At the ML-r²SCAN level, As3 Co4 La2 Sc1 [P4̄m2] shows a daylight through a 10 nm film of 27 %.